Calculated results with some random noise added

crystal; space group; system; method; remark; result
monoclinic hafnium(IV) oxide; P21/c, #14; diffusion of Hf-site In via Hf vacancies, net charge -5; approximate r²SCAN; The guest and the vacancy have formal charges of one sign, so they may repel, and be kept together only by the definition; migration barrier height along [0 0 1] 3.19 eV
4H-carborundum; P63mc, #186; Si antisite on the C site paired with substitutional B on the C site; approximate HSE06; -; pair binding energy for (B_C-Si_C)^{-} from B_C^{-} + Si_C^{0} (isolated defects minus complex) 0.37 eV
α-quartz silicon(IV) oxide; P3221, #154; native O interstitial paired with substitutional Ge on the Si site; approximate HSE06; -; (−/2−) CTL above the VBM 3.91 eV